Machine-learning estimates, not calculations

crystal & functional & remark & result \\
\hline
PtSn2(110) (Fm-3m) grown on FeCo(110) (Pm-3m) & ML-estimated r2SCAN+rVV10 & - & work of separation (WoS) 2.9 J/m^2 \\
Pt2Si(112) (I4/mmm) grown on Co2FeAl(100) (Fm-3m) & ML-estimated r2SCAN+rVV10 & - & work of separation (WoS) 3.8 J/m^2 \\
Tl(0001)–Al2O3(11−20) (corundum type) interface & ML-estimated r2SCAN+rVV10 & this method failed a lab check: a work of adhesion's change between two substrates & interfacial cleavage energy 0.5 J/m^2 \\
TiN(100) (Fm-3m) grown on TiH2(112) (I4/mmm) & ML-estimated r2SCAN+rVV10 & - & work of separation (WoS) 2.7 J/m^2 \\
P-3m1 CaZn2P2(0001) on P-3m1 MgBr2(0001) & ML-estimated r2SCAN+rVV10 & - & work of separation (WoS) 0.3 J/m^2 \\
R-3m RbHoO2(10-14) on I41/a CaZnF4(112) & ML-estimated r2SCAN+rVV10 & - & work of separation (WoS) 1 J/m^2 \\
R-3m Pt2Te3(0001) on P-3m1 Hf2N2S(01-11) & ML-estimated r2SCAN+rVV10 & this method failed a lab check: work of separation & work of separation (WoS) 0.4 J/m^2 \\
SrAg5(11-21) (P6/mmm) grown on Nb5Ge3(110) (I4/mcm) & ML-estimated r2SCAN+rVV10 & - & work of separation (WoS) 2.4 J/m^2 \\
Fd-3m La2Hf2O7(110) on R-3c LaAlO3(10-14) & ML-estimated r2SCAN+rVV10 & - & work of separation (WoS) 1.1 J/m^2 \\
Ca3GeO(011) (Imma) grown on MgCl2(0001) (P-3m1) & ML-estimated r2SCAN+rVV10 & - & work of separation (WoS) 0.3 J/m^2 \\
Pnnm CuSe2(010) on Pm-3m RuAl(110) & ML-estimated r2SCAN+rVV10 & - & work of separation (WoS) 2.2 J/m^2 \\
P21/m TaSe3(10-1) on R-3m Sr2NI(0001) & ML-estimated r2SCAN+rVV10 & this method failed a lab check: work of separation & work of separation (WoS) 0.2 J/m^2 \\
Pd(111) on Ca-ended CaZrO3(010) (orthorhombic perovskite structure) & ML-estimated r2SCAN+rVV10 & this method failed a lab check: a work of adhesion's change between two substrates & interfacial cleavage energy 1.2 J/m^2 \\
MgCu2(110) (Fd-3m) grown on MoTe2(001) (P2_1/m) & ML-estimated r2SCAN+rVV10 & - & work of separation (WoS) 1.2 J/m^2 \\
Cmc21 BaZnF4(010) on Pmc21 ScAlN2(010) [wurtzite (10-10)] & ML-estimated r2SCAN+rVV10 & - & work of separation (WoS) 1.1 J/m^2 \\
Co2MnAl(100) (Fm-3m) grown on MoO2(010) (P2_1/c) & ML-estimated r2SCAN+rVV10 & - & work of separation (WoS) 2.9 J/m^2 \\
Pnma GeS(100) on P63/mmc SrCuAs(0001) & ML-estimated r2SCAN+rVV10 & - & work of separation (WoS) 0.8 J/m^2 \\
Fe(110)–Ti-ended orthorhombic perovskite-structured CaTiO3(010) interface & ML-estimated r2SCAN+rVV10 & this method failed a lab check: a work of adhesion's change between two substrates & interfacial cleavage energy 2 J/m^2 \\
ZrSi(111) (Cmcm) grown on ZrN(100) (Fm-3m) & ML-estimated r2SCAN+rVV10 & - & work of separation (WoS) 2.1 J/m^2 \\
Ni2Si(001) (Pnma) grown on Na(110) (Im-3m) & ML-estimated r2SCAN+rVV10 & - & work of separation (WoS) 1.7 J/m^2 \\
Cmcm LaRh(010) on P4/mmm MnPt(001) & ML-estimated r2SCAN+rVV10 & - & work of separation (WoS) 3 J/m^2 \\
Y4C5(010) (Pbam) grown on Ta2Ni(110) (I4/mcm) & ML-estimated r2SCAN+rVV10 & - & work of separation (WoS) 4.2 J/m^2 \\
Mo3Si(110) (Pm-3n) grown on FeP2(010) (Pnnm) & ML-estimated r2SCAN+rVV10 & this method failed a lab check: work of separation & work of separation (WoS) 3.9 J/m^2 \\
Ta(100) (Im-3m) grown on GdSb(100) (Fm-3m) & ML-estimated r2SCAN+rVV10 & - & work of separation (WoS) 2.7 J/m^2 \\